{"compound": "amorphous Zr55Hf23Si22 oxide", "method": "ML-r2SCAN+rVV10", "remark": "a learned potential made the glass", "formation energy [eV/atom]": -3.51}
{"compound": "glassy C60H27Te13 (mass density 1.787 g cm⁻³)", "method": "ML-r2SCAN+rVV10", "remark": "a learned potential made the glass", "formation energy [eV/atom]": 0.26}